ML estimates for possibly hypothetical materials (not first-principles results).

We ran ML-r²SCAN with HSE06 band edges on Ni3Ge on ZnO(0001) (remark: this method failed a lab check) and found that its EF − Ev at the interface is 2.37 eV.
We ran ML-r²SCAN with HSE06 band edges on TiSi on a 6H-SiC(000-1) substrate (remark: this method failed a lab check) and found that its EF − Ev at the interface is 1.92 eV.